1. Sr3MnNbGa18Pd14 (P4/mmm): ML-r²SCAN log-log slope of magnetic moment versus volume 0.5
2. orthorhombic Cu12Co5Ga (Immm): ML-r²SCAN largest magnetic moment from the spin density integrated over an atomic sphere 1.9 Bohr magnetons
3. LaTcAsO6 (P-31c): ML-r²SCAN mdh* 10 m_0
4. monoclinic BaMn2O(AsO4)2 (C2): ML-r2SCAN+U phonon contribution to the Helmholtz free energy (T = 100 K) 69 meV per atom